amorphous Ga25Te75; ML-r²SCAN+D3 (remark: a learned potential made the glass); predicted band gap excluding tail states 1.0 eV